# Properties predicted by machine learning for possibly hypothetical materials

With ML-r²SCAN+rVV10, we obtain for γ-LiAlO2-structured LiAlO$_{2}$(100) covered by Al$_{3}$Sc(111) (remark: this method failed a lab check) an interface separation energy of 0.53 J m⁻².

Calculations on C12H7FeNO3Mo3 in P21 with ML-r²SCAN+rVV10 yield an estimated electronic band gap of 1.62 eV.

Calculations on ZnGaCN$_{3}$ in C2/c, #15 with ML-r²SCAN+rVV10 yield an electron effective mass m* of 0.52 m_0.

Calculations on Cr and Ti on each other's sites in TiCr2AlN2 in P63/mmc (charge: 0) with ML-r²SCAN yield a total energy change on exchanging the positions of two nearby atoms of 1.16 eV.

With ML-r²SCAN+rVV10, we obtain for PtF in bilayer form (remark: this method failed a lab check) a separation energy per unit area of 0.404 J m⁻².

With ML-HSE, we obtain for Al-site Mg in VAlO$_{4}$ in R3m, #160 (remark: further charges may be stable) an E(-1/0) - E$_{VBM}$ of 0.74 eV.

Calculations on VDyK$_{4}$O$_{5}$F$_{2}$ in Cc, #9 with ML-r²SCAN yield a hole effective mass of 7.4 m_0.

With ML-r²SCAN, we obtain for the a-SiO$_{2}$/a-HfO$_{2}$ heterostructure with a ternary oxide interlayer of 75 cation% V and 25 cation% Ga (remark: a learned potential made the glass; this method failed a lab check; the HfO2 is largely crystalline) a threshold voltage shift of -0.105 V.

With ML-HSE06 on a learned potential's paths, we obtain for Al$_{\mathrm{i}}$ diffusion in Mo$_{6}$GaAl$_{7}$N$_{16}$ in C2/m, #12 (ion charge: 3, path: the easiest) a migration barrier E$_{m}$ of 1.30 eV.

Calculations on C$_{16}$H$_{13}$IN$_{2}$S in P-1, #2 with ML-r²SCAN+rVV10 yield a ΔH$_{f}$ of 0.04 eV/atom.

With ML-r²SCAN, we obtain for a GeO$_{2}$(110) slab in Pnnm, #58 a surface energy per unit area of 1.19 J m⁻².

Calculations on a single selenium impurity atom in Ti in P6$_{3}$/mmc, #194 with ML-r²SCAN yield a solution energy relative to the elemental solute of -1.10 eV.

With ML-r²SCAN, we obtain for La3Co3Cu in Cmcm a plasma energy ħω_p of 2.01 eV.

With ML-r²SCAN+rVV10, we obtain for HfCuKSeS$_{2}$ in Cmcm, #63 a r2SCAN-BTE orientationally averaged lattice thermal conductivity at 300 K in the isotopically pure limit of 2.71 W/(m·K).

With ML-HSE, we obtain for an AgDySe$_{2}$(100) slab in I4$_{1}$md, #109 (from the bulk band edges) (remark: 4f levels left out) a valence band maximum below the vacuum level of 5.15 eV.

Calculations on a Zn$_{3}$TeSe$_{2}$(110) slab in Cmc2$_{1}$, #36 with an ML model of the study of adsorption in HSE06+D4 (starting from r²SCAN+rVV10's structures) yield a ΔE_H* (HSE06+D4) of 1.80 eV.